Estimates for ideal, clean interfaces

LiZnN(100)/CaO(100) by estimated r2SCAN+rVV10 → work per unit area to separate the interface into two free surfaces 1.65 J m⁻²
Y5Ge3(10-10)/TiC(100) by estimated r2SCAN+rVV10 → work per unit area to separate the interface into two free surfaces 2.14 J m⁻²
Y2C(0001)/6H SiC(0001)A by estimated r2SCAN+rVV10 (remark: this method failed a lab check: work of separation) → work per unit area to separate the interface into two free surfaces 3.56 J m⁻²
ScAlN2(100) [wurtzite (11-20)]/AlN(10-10) by estimated r2SCAN+rVV10 → work per unit area to separate the interface into two free surfaces 2.12 J m⁻²
Ti2InN(0001)/Cs2HgO2(001) by estimated r2SCAN+rVV10 (remark: this method failed a lab check: work of separation) → work per unit area to separate the interface into two free surfaces 0.51 J m⁻²
hexagonal NbN(10-12)/VN(100) by estimated r2SCAN+rVV10 → work per unit area to separate the interface into two free surfaces 3.48 J m⁻²
KHgF3(110)/SrMg2N2(0001) by estimated r2SCAN+rVV10 → work per unit area to separate the interface into two free surfaces 1.84 J m⁻²
Ni2Ge(001)/HfO2(010) (Pbca) by estimated r2SCAN+rVV10 (remark: this method failed a lab check: work of separation) → work per unit area to separate the interface into two free surfaces 1.41 J m⁻²
Ti(10-11)/InOF(100) by estimated r2SCAN+rVV10 (remark: this method failed a lab check: work of separation) → work per unit area to separate the interface into two free surfaces 4.29 J m⁻²
TiB(001)/FeAs2(101) by estimated r2SCAN+rVV10 (remark: this method failed a lab check: work of separation) → work per unit area to separate the interface into two free surfaces 3.7 J m⁻²
NbSe2(0001)/BaZrO3(100) by estimated r2SCAN+rVV10 (remark: this method failed a lab check: work of separation) → work per unit area to separate the interface into two free surfaces 0.57 J m⁻²
YPt3(111)/CaPtF6(01-12) by estimated r2SCAN+rVV10 (remark: this method failed a lab check: work of separation) → work per unit area to separate the interface into two free surfaces 1.24 J m⁻²